ML estimates (not first-principles results)

Sn(100) contact to monolayer α-In<sub>2</sub>Se<sub>3</sub> (octahedral In down)
functional: ML-r2SCAN+rVV10 with HSE06 band edges
remark: this method failed a lab check
Schottky barrier to the conduction band: -0.46 eV